Surrogate-model predictions for possibly hypothetical materials

ML-DFT (r2SCAN) run on CaO2 [P42/nmc] finished: C13 = 52 GPa
ML-DFT (r2SCAN) run on Ag1 Ge1 Se4 Sn1 [P-6, hexagonal] finished: C13 = 21 GPa
ML-DFT (r2SCAN) run on Cr4Ag [I4/m] finished: C13 = 53 GPa
ML-r²SCAN+rVV10 run on Cr1 Se3 Sn1 [P2_1/m, monoclinic] finished: C13 = 20 GPa
ML-r²SCAN+U run on Ag3 As2 O8 Rh1 [C2/m, monoclinic] finished: C13 = 87 GPa
ML-r²SCAN+rVV10 run on Be2 S2 Se1 Zn1 [Cmc2_1, orthorhombic] finished: C13 = 44 GPa
ML-DFT (r2SCAN) run on Mg4Se5Sb [P4/mmm] finished: C13 = 36 GPa
ML-DFT (r2SCAN) run on Ca1 V2 Y1 [Amm2, orthorhombic] finished: C13 = 26 GPa
ML-r²SCAN+U run on Sr2LuFeO5 [P21/c] finished: C13 = 61 GPa
ML-r²SCAN+rVV10 run on P1 Sc1 Se3 [P2_1/m, monoclinic] finished: C13 = 12 GPa
ML-DFT (r2SCAN) run on YSeF [Cmcm] finished: C13 = 42 GPa
ML-DFT (r2SCAN) run on Al1 Pt2 Sb1 Zr2 [I-42d, tetragonal] finished: C13 = 109 GPa
ML-r²SCAN+rVV10 run on H14 N4 Se14 W4 [R-3, rhombohedral] finished: C13 = 14 GPa
ML-DFT (r2SCAN) run on Fe1 Mo4 P1 [P4/mcc, tetragonal] finished: C13 = 168 GPa
ML-DFT (r2SCAN) run on Hf1 P1 Zr1 [Pnnm, orthorhombic] finished: C13 = 91 GPa
ML-r²SCAN+rVV10 run on Ce1 Cs2 Pb1 Se4 [P2/m, monoclinic] finished: C13 = 22 GPa
ML-r²SCAN+rVV10 and r²SCAN run on Be1 Mg1 Se2 [P4_2/mmc, tetragonal] finished: C13 = 44 GPa
ML-DFT (r2SCAN) run on As3 Ge1 [Fmmm, orthorhombic] finished: C13 = 21 GPa
ML-DFT (r2SCAN) run on Ge3 Ir1 La2 Pt1 Si1 [Cm, monoclinic] finished: C13 = 85 GPa
ML-DFT (r2SCAN) run on O5 Se2 Ti2 Y2 [I4/mmm, tetragonal] finished: C13 = 56 GPa
ML-DFT (r2SCAN) run on Dy6 Ge2 Mg1 S14 [P3, trigonal] finished: C13 = 53 GPa
ML-DFT (r2SCAN) run on In1 Pr1 Pt1 [P-62m, hexagonal] finished: C13 = 89 GPa
ML-DFT (r2SCAN) run on Cu8Ga7BO16 [P-1] finished: C13 = 103 GPa
ML-DFT (r2SCAN) run on Al2 Li2 Rh2 Ru3 Ti3 [P-3m1, trigonal] finished: C13 = 105 GPa
ML-PBEsol+U run on GaTi3O6 [P63/mcm] finished: C13 = 41 GPa
ML-DFT (r2SCAN) run on CsSbO3 [P21/c] finished: C13 = 24 GPa
ML-r²SCAN+U run on Ca1 Ge2 Mn1 O6 [C2/c, monoclinic] finished: C13 = 69 GPa
ML-r²SCAN+rVV10 run on Al1 Li1 O8 Zn6 [Pmn2_1, orthorhombic] finished: C13 = 100 GPa
ML-DFT (r2SCAN) run on Na1 Pd3 Sn2 [Imm2, orthorhombic] finished: C13 = 73 GPa
ML-DFT (r2SCAN) run on Al2 Cr6 In7 Pd4 Pt21 [I4/mmm, tetragonal] finished: C13 = 154 GPa
ML-r²SCAN+rVV10 run on Sr2InBiAs [P21/m] finished: C13 = 22 GPa
ML-DFT (r2SCAN) run on Ba3Nb2Sn6O20 [C2/c] finished: C13 = 81 GPa